Machine-learning estimates, not calculations

| compound | symmetry | case | functional | result |
|---|---|---|---|---|
| SiGe, ordered as zinc blende (the real alloy is random) | - | Lu on Ge's site next to Zn on Ge's site | surrogate HSE06 | energy lowering upon pairing, Lu_Ge(0) + Zn_Ge(-2) → Lu_Ge–Zn_Ge(-2) 0.27 eV |
| monoclinic HfO2 | P21/c | complex of an In_Hf substitution and an O_i interstitial | estimated HSE06 | binding energy associated with In_Hf(-1) + O_i(+2) → In_Hf–O_i(+1) 0.93 eV |
| C | Fd-3m | complex of Sb at a site normally held by C and Na at an interstitial site at nearest-neighbour separation | ML-HSE06 | binding energy associated with Sb_C(+1) + Na_i(+1) → Sb_C–Na_i(+2) -1.12 eV |
| cubic BN | - | iron interstitial beside substitutional molybdenum on the boron sublattice | ML-estimated HSE06 | binding energy (positive if they attract) (Mo_B(0) + Fe_i(+1) → Mo_B–Fe_i(+1)) 1.38 eV |
| wurtzite ZnO | - | S on O's site next to interstitial F | estimated HSE06 | binding energy when E_F lies at the conduction band's bottom 0.15 eV |
| wurtzite GaN | P63mc | Si substituting for N and the Cr interstitial side by side | surrogate HSE06 | binding energy for E_F pinned at mid-gap 2.01 eV |
| sapphire (Al2O3) | - | beryllium replacing an aluminum atom next to a lithium atom occupying an aluminum site | ML-predicted HSE06 | energy gain upon Be_Al(-1) + Li_Al(-2) → Be_Al–Li_Al(-3) -0.94 eV |
| bulk 2H-WSe2 | - | first-neighbour pair formed by Mo substituting for W and Be at a site normally held by W | ML-estimated HSE06 | complex binding energy for total charge -1 0.02 eV |
| beta-Si3N4 | P63/m | Sn at a site normally held by Si immediately neighbouring a vacancy left by a missing N atom | estimated HSE06 | binding energy of the pair in charge state -3 1.64 eV |
| wurtzite AlN | - | Re on Al's site next to Ti on Al's site | estimated HSE06 | defect-pair binding energy for Re_Al(+2) + Ti_Al(+1) → Re_Al–Ti_Al(+3) -1.04 eV |
| diamond cubic Si | - | Mn on Si's site next to S on Si's site | ML-HSE06 | binding energy associated with Mn_Si(0) + S_Si(+1) → Mn_Si–S_Si(+1) 1.57 eV |
| zinc-blende CdTe | - | Cr_i interstitial beside an Y_Cd substitution | ML-predicted HSE06 | stabilization energy of the pair in Y_Cd(+1) + Cr_i(+2) → Y_Cd–Cr_i(+3) -0.5 eV |
| HfSiO4 | I41/amd | Ga_Si-V_Si pair | estimated HSE06 | stabilization energy of the pair in Ga_Si(-1) + v_Si(-1) → Ga_Si–v_Si(-2) -0.13 eV |
| bixbyite Y2O3 | - | Mg on the Y sublattice and one Nb atom in place of a host Y atom on neighbouring sites | ML-estimated HSE06 | binding energy for Mg_Y(-1) + Nb_Y(+1) → Mg_Y–Nb_Y(0) 0.45 eV |
| 4H-SiC | P63mc | C occupying one Si site as a nearest neighbour of Pt occupying one Si site | estimated HSE06 | charge-neutral pair binding energy 0.42 eV |
| anatase TiO2 | I41/amd | complex of Si in place of one Ti atom and Sr substituting for Ti | ML-estimated HSE06 | Fermi-level-dependent binding energy at the conduction band's bottom 0.38 eV |